Surrogate-model predictions

When the C-Nb pair (C(O)–Nb(Y)) in C-type Y₂O₃ is calculated with ML-predicted hybrid DFT (HSE06), the binding energy (positive = bound) for (C(O)–Nb(Y))⁻ from C(O)²⁻ + Nb(Y)⁺ is 1.82 eV.